Neural-network predictions for possibly hypothetical materials (not simulated directly).

Compound & Space group & Case & Theory & Remark & Ionization energy [eV] \\
\hline
LiTlI4 & P2/c, No. 13 & (010) face & ML-r²SCAN & - & 6.60 \\
Sr4BiO7 & P21 & (10-1) surface & ML-r²SCAN & - & 4.23 \\
Ca2TmTaO6 & P21/c & (10-1) surface & ML-r²SCAN & 4f levels left out & 5.89 \\
CaBi2S4 & R-3m, No. 166 & (0001) face & ML-r2SCAN+rVV10 & - & 6.65 \\